A fitted model's guesses for known or invented materials:

Ga0.3125In0.6875As/GaSb0.1875As0.8125 heterojunction (substrate: GaAs(001)) by ML-HSE06 with spin–orbit coupling (remark: this method failed a lab check) -> band offset CBM(GaAs0.8125Sb0.1875) − CBM(In0.6875Ga0.3125As) 0.50 eV
amorphous Ti63B37 oxide by ML-r2SCAN (remark: a learned potential made the glass) -> static dielectric constant 16.7
Sn0.76Zn0.11Si0.07Ga0.06O1.86 glass by ML-r2SCAN+rVV10 (remark: a learned potential made the glass) -> density (d) 6.16 g/cm^3
PtAlO4 [#109] by ML-r2SCAN -> G-modulus 114 GPa
Cr3InNi4N2 [#187] by ML-r2SCAN+rVV10 -> predicted band gap 0.00 eV
NaSi3As3 [#36] by ML-r2SCAN+rVV10 -> heat of formation -0.22 eV atom⁻¹
Li2BaMnV2S8 [#9] by ML-r2SCAN+U (remark: without LO-TO splitting) -> highest-frequency Γ mode without LO–TO splitting 519 1/cm
Mn7O2(AsO6)(AsO4) [#74] by ML-HSE06 -> predicted band gap 2.17 eV